According to ML-HSE, Sr4Ta2O9 [No. 14] has an estimated band gap of 5.43 eV. At the ML-HSE level, KBiTi2O6 [R3] shows an estimated band gap of 4.01 eV. According to ML-HSE, NaSr2Cr2F11 [No. 139] has an estimated band gap of 5.81 eV. At the ML-HSE level, CaLa2Bi3 [No. 71] shows an estimated band gap of 0.00 eV. According to ML-HSE, SrPr2Si2S8 [No. 9] (remark: 4f levels left out) has an estimated band gap of 3.67 eV. At the ML-HSE level, ScNb3S6 [P63/mcm] shows an estimated band gap of 0.61 eV. At the ML-HSE level, ScSiF7 [No. 74] shows an estimated band gap of 8.31 eV. At the ML-G0W0 with spin-orbit coupling level, Y6Hf3Mg3PSe20 [No. 11] shows an estimated band gap of 0.87 eV. According to ML-HSE, Na4CoPbO4 [No. 47] has an estimated band gap of 2.52 eV. According to ML-G0W0 with spin-orbit coupling, SrLa2Pd3SeS3 [No. 7] has an estimated band gap of 1.26 eV. According to ML-G0W0 with spin-orbit coupling, Fe2Ge2AsP3 [C2] has an estimated band gap of 0.69 eV. At the ML-HSE level, KVO3·H2O [No. 33] shows an estimated band gap of 4.81 eV. According to ML-G0W0 with spin-orbit coupling, Zr2O2TeS [P21] has an estimated band gap of 2.30 eV. At the ML-HSE level, TlTiO(PO4) [No. 52] shows an estimated band gap of 3.81 eV. At the ML-HSE level, KNaTeCl6 [Cmcm] shows an estimated band gap of 3.70 eV. According to an ML model of an optimally tuned hybrid, TbCd3B3O9 [P212121] (remark: 4f levels left out) has an estimated band gap of 5.12 eV. At the ML-HSE level, Cs2Ga6Ge3S14 [No. 164] shows an estimated band gap of 2.61 eV. According to ML-HSE, TiMn3CrSe8 [No. 148] has an estimated band gap of 0.00 eV. At the ML-HSE level, C12H12F6Br4Si [No. 2] shows an estimated band gap of 4.74 eV. According to ML-HSE, ordered RbI0.5Br0.25Cl0.25 [No. 10] has an estimated band gap of 4.97 eV. According to ML-HSE, Sr2CaMoO6 [No. 225] has an estimated band gap of 3.39 eV. At the ML-HSE level, NiZnGe [No. 47] shows an estimated band gap of 0.00 eV. At the ML-HSE level, Sr6PaGaMo4O22 [P-1] shows an estimated band gap of 4.40 eV. At the ML-HSE06+D3 level, K2CdGe [No. 63] shows an estimated band gap of 0.39 eV.